Compound	Symmetry	System	Method	Remark	Formation energy with Fermi level in mid gap [eV]
In3AlSb4	I-42m	Mg on Al's site, in the growth that favours it most	ML-r2SCAN+rVV10 with HSE06 band edges	further charges may be stable	0.28
CaLu2O4	Fd-3m, no. 227	chlorine-on-oxygen substitution (Cl_O), defect formation energy minimized over growth conditions	ML-r2SCAN with HSE06 band edges	further charges may be stable	-0.34